Calculated results with some random noise added

According to approximate HSE06, interstitial Br (Br_i) diffusion in fluorite-type CaF2 in Fm-3m, no. 225 (charge state -1) has a migration barrier (within the (1 1 1) plane) of 0.69 eV.
At the approximate r2SCAN level, migration of the B_Ga–V_Ga pair in zinc-blende GaAs in F-43m, no. 216 (charge state -3) shows a migration barrier (in all three dimensions) of 3.16 eV.
At the approximate r2SCAN level, Ca migration by the interstitial mechanism in BN in F-43m (zinc-blende, charge +2) (remark: In r2SCAN a form with the displaced host atom further from the guest, or the host further rearranged, lies up to 0.3 eV below the lowest compact form) shows a migration barrier (in all three dimensions) of 2.31 eV.
At the approximate r2SCAN level, interstitial As (As_i) diffusion in β-Si3N4 in P6_3/m, no. 176 (charge state -1) shows a migration barrier (along [0 0 1]) of 0.44 eV.